Q: What does ML-DFT (r2SCAN) give for Mn1 Na1 O8 S2 (C2/m, #12)?
A: The mean electron mass is 9.7 m_e.

Task: estimate the ML-DFT (r2SCAN) result for C2 N4 Th1 (R-3, #148).
Answer: mean electron mass 2.17 m_e

Task: estimate the ML-r²SCAN+rVV10 result for Ag1 Sm1 Te2 (P-421m, #113).
Answer: mean electron mass 0.48 m_e

Task: estimate the ML-DFT (r2SCAN) result for Be1 Ga1 I1 O6 (P-31c, #163).
Answer: mean electron mass 0.41 m_e

Task: estimate the ML-r²SCAN+rVV10 result for C12H12N2O2S (P-1, #2).
Answer: mean electron mass 6.1 m_e

Task: estimate the ML-r²SCAN+rVV10 result for Br1 Cl1 K1 (C2/m, #12).
Answer: mean electron mass 1.90 m_e

Task: estimate the ML-DFT (r2SCAN) result for CsGaH4 (Cmcm).
Answer: mean electron mass 0.70 m_e

Task: estimate the ML-r²SCAN+rVV10 result for Al10 Cl4 Ga1 H6 N1 Se2 (C2/c, #15).
Answer: mean electron mass 0.99 m_e

Task: estimate the ML-r²SCAN+U+rVV10 result for AgV6O5F19 (P1).
Answer: mean electron mass 18.9 m_e

Q: What does ML-r²SCAN+rVV10 give for Ga6 In9 K5 Te25 (P21, #4)?
A: The mean electron mass is 0.44 m_e.

Q: What does ML-r²SCAN+rVV10 give for Bi2 Hg1 Se4 (P63/mmc, #194)?
A: The mean electron mass is 0.190 m_e.

Q: What does ML-DFT (r2SCAN) give for Ac1 Bi3 O24 S6 (R-3, #148)?
A: The mean electron mass is 3.4 m_e.

Q: What does ML-r²SCAN+rVV10 give for CuC2O2Br2H10Cl2 (P-1, #2)?
A: The mean electron mass is 20.7 m_e.

Q: What does ML-DFT (r2SCAN) give for F14 Mg3 Sr4 (P-62m, #189)?
A: The mean electron mass is 0.56 m_e.

Q: What does ML-r²SCAN+U give for Ag2ZnNiF6 (P21/c)?
A: The mean electron mass is 0.45 m_e.

Task: estimate the ML-r²SCAN+rVV10 result for Li1 Na1 Rb2 Te2 (Ibam, #72).
Answer: mean electron mass 0.264 m_e